Predictions of a model fitted to DFT for possibly hypothetical materials (not calculations)

With ML-r²SCAN+rVV10, we obtain for B$_6$Ni$_2$ON (space group #225) a T$_D$ of 834 K.
Calculations on HoCrWO$_6$ (space group #163) with ML-r²SCAN+U yield a T$_D$ of 471 K.
Calculations on MnGa3Mo2 (space group P3) with ML-DFT (r2SCAN) yield a T$_D$ of 397 K.
Calculations on MnFeB$_4$W$_2$ (space group #89) with ML-DFT (r2SCAN) yield a T$_D$ of 628 K.
Calculations on SrMg2Sc3Si2As7 (space group Pm) with ML-DFT (r2SCAN) yield a T$_D$ of 350 K.
Calculations on TiCr$_{15}$O$_{24}$ (space group #1) with ML-r²SCAN+U yield a T$_D$ of 709 K.
With ML-DFT (r2SCAN), we obtain for Ti$_4$Sn$_5$O$_{18}$ (space group #10) a T$_D$ of 619 K.
Calculations on Sm$_3$Si$_6$IrPd$_3$Rh$_2$ (space group #132) with ML-DFT (r2SCAN) yield a T$_D$ of 371 K.
With ML-DFT (r2SCAN), we obtain for NbCoPd (space group #63) a T$_D$ of 358 K.
With ML-DFT (r2SCAN), we obtain for Mg$_5$In$_2$N$_4$ (space group #220) a T$_D$ of 499 K.
With ML-DFT (r2SCAN), we obtain for Pt$_3$Ge (space group #63) a T$_D$ of 210 K.
With ML-DFT (r2SCAN), we obtain for Mg$_{25}$In$_{20}$Ag$_{12}$Sn$_8$ (space group #189) a T$_D$ of 223 K.